Surrogate-model predictions

I4/mcm Mo5Si3(101) on I4/mcm Hf2Ge(112) by surrogate r2SCAN+rVV10 → work of separation 4.25 J/m^2